According to ML-HSE06 with spin–orbit coupling, the interface of In0.3125Al0.0625Ga0.625As with Zn0.75Cd0.1875Mg0.0625S0.375Se0.625 grown on GaAs(001) (remark: this method failed a lab check) has a conduction band step from In0.3125Al0.0625Ga0.625As to Zn0.75Cd0.1875Mg0.0625S0.375Se0.625 of 0.20 eV.

According to ML-DFT-r2SCAN, Tl in the Ag matrix (T = 400 K) has a free energy change per solute atom on segregation from the bulk to grain boundaries of -0.28 eV.